These calculated values have been blurred a little, so none is exact

4H-SiC, O–C defect pair (O(i)–C(i)) by approximate HSE06 hybrid DFT -> binding energy (positive if they attract) (Fermi level at the conduction band's bottom) 0.56 eV
monoclinic HfO2 in P2_1/c, Sc–In defect pair (Sc(Hf)–In(Hf)) by approximate HSE06 hybrid DFT -> binding energy (positive if they attract) (between neutral defects) 0.2 eV